compound & functional & Φ_Bn [eV] \\
\hline
magnesium fluoride (110) covered by calcium(111) & ML-r2SCAN+rVV10 with HSE06 band edges & 1.6 \\
lithium metasilicate (100) covered by nickel(001) & ML-r2SCAN+rVV10 with HSE06 band edges & 3.0 \\
magnesium carbonate (10−14) covered by CuPd(110) & ML-r2SCAN+rVV10 with HSE06 band edges & 3.0 \\
gallium nitride (11−20) covered by cobalt(0001) & ML-r2SCAN+rVV10 with HSE06 band edges & 1.2 \\
Ba(110) on Ta3N5(110) (pseudobrookite structure) & ML-r2SCAN+rVV10 with HSE06 band edges & 0.1 \\
Os(0001) on BaO(001) (rock salt structure) & ML-r2SCAN+rVV10 with HSE06 band edges & 2.0 \\
Ir(111) on Y2O3(110) (bixbyite structure) & ML-r2SCAN+rVV10 with HSE06 band edges & 2.9 \\
Pd(001) on ZnF2(100) (rutile structure) & ML-r2SCAN+rVV10 with HSE06 band edges & 1.9 \\
CoAl(110) on CaO(001) (rock salt structure) & ML-r2SCAN+rVV10 with HSE06 band edges & 2.9 \\
TiN(001) on ZrO2(001) (tetragonal zirconia structure) & ML-r2SCAN+rVV10 with HSE06 band edges & 0.9 \\
bismuth oxychloride (001) covered by rhenium(0001) & ML-r2SCAN+rVV10 with HSE06 band edges & -0.1 \\
diamond-type carbon(110) covered by titanium aluminide (101) & ML-r2SCAN+rVV10 with HSE06 band edges & 4.2 \\